Learned estimates of DFT results for real and hypothetical materials (not simulated directly)

We ran ML-r²SCAN on BiGa3K7Fr5F24 (R-3, rhombohedral) and found that its effective mass of electrons in the (001) plane is 2.14 m0.